# Properties predicted by machine learning for possibly hypothetical materials (not simulated directly)

formula & symmetry & case & method & remark & result \\
\hline
MgAlVWH4 & P3m1 & (11-20) surface & ML-r²SCAN & - & surface energy per unit area 1.36 J/m² \\
C1 F2 N1 O2 P1 & I-4 & - & ML-r2SCAN+rVV10 & - & formation energy per atom -1.64 eV atom⁻¹ \\
amorphous AlLuO3 on InAlAs2 & - & - & ML-r2SCAN with hybrid band edges & a learned potential made the glass; this method failed a lab check & conduction band offset (CBO, barrier for electrons) 1.88 eV \\
Cd1 F2 H3 N1 & Cm & - & ML-r²SCAN & - & predicted band gap 3.74 eV \\